Surrogate-model predictions

ML-HSE06 predicts that the N vacancy paired with one Be atom in an interstitial position at nearest-neighbour distance in wurtzite GaN (P63mc) (remark: shallow levels aren't counted) has a location of ε(+3/+1) above the valence band edge of 1.56 eV.
surrogate HSE06 gives the Mg_Hf-Te_O pair in monoclinic HfO2 (remark: shallow levels aren't counted) a transition level above valence band (+6/+4) of 0.6 eV.
ML-HSE06 gives the As_Si-Cu_Si pair in α-quartz SiO2 (remark: shallow levels aren't counted) a position of the +1/0 level above the VBM of 0.79 eV.
surrogate HSE06 predicts that an extra Li atom between lattice sites next to an interstitial Cl atom in β-Ga2O3 (remark: shallow levels aren't counted) has a +1/0 charge-state transition energy above the VBM of 3.04 eV.